Compound, Space group, Case, Method, Result
K4ZnW3O12, P-1, -, ML-r²SCAN, static relative permittivity 6.44
melt-quenched amorphous Si₁₉.₅Sc₁₆.₆O₆₃.₉, -, -, an ML model of a learned potential, mass density (ρ) 2.87 g cm⁻³
InMoO₄, P3̄m1, -, ML-r²SCAN+U, K0 32.4 GPa
Ti5Ru6Ga, Immm, -, ML-r²SCAN, predicted band gap 0.00 eV
In₁₄SnBi, P4/mmm, -, ML-r²SCAN, predicted band gap 0.00 eV
Ti₆NbRuN₄, C2/c, -, ML-r²SCAN, K0 239 GPa
TlPb2Se3, P-3m1, (0001) surface, ML-r²SCAN+rVV10, specific surface energy 0.31 J/m2
Co₄NiAgSn₂, P4̄2m, -, ML-r²SCAN, shear modulus 47.6 GPa